| Compound | Space group | Case | Theory | Lattice thermal conductivity of a polycrystal with 100 nm grains [W/m-K] |
|---|---|---|---|---|
| monoclinic Sn<sub>4</sub>Te<sub>3</sub>Se<sub>3</sub>S<sub>4</sub> | #14 | at T = 300 K | ML-r²SCAN+rVV10 | 0.99 |
| triclinic YTlZn<sub>2</sub>InGaO<sub>8</sub> | #2 | at T = 300 K | ML-DFT (r2SCAN) | 3.74 |
| orthorhombic Ac(SO<sub>3</sub>)Cl | #62 | at T = 300 K | ML-DFT (r2SCAN) | 1.12 |
| tetragonal Sm<sub>4</sub>Si<sub>2</sub>O<sub>7</sub>S<sub>3</sub> | #141 | at T = 300 K | ML-r²SCAN+rVV10 | 1.19 |